Estimates, from a fitted model

# ML-estimated linear thermal expansion coefficient [10⁻⁶/K]
Gd1.9Sm0.1O3: 9.2
GdAg4: 17.1
ordered Hf₀.₅Ti₀.₅F₃: -0.4
BaK₀.₇Li₀.₃F₂.₈O₀.₁: 28.0
lithium lanthanum oxide (LiLaO₂): 15.3
lead cadmium telluride (Pb₀.₇₇Cd₀.₂₃Te): 20.5
cerium monocarbide: 9.1
Si2.2Ge0.8C4 [P31c]: 3.0
aluminum cobalt oxide (AlCoO₄) [I4₁/amd]: 7.5
cerium(IV) germanate: 5.9
cesium tantalum niobium oxide (CsTa₀.₇₈Nb₀.₂₂O₃): 14.1
KSrBr3: 34.1
Sc-Pt compound Sc₅Pt₂₄: 8.1
tantalum calcium nitride (TaCa₂N₃) [C2/m]: 9.9
Ba₂BeTeO₆: 11.7
NiAl2S4 [Fd-3m]: 11.3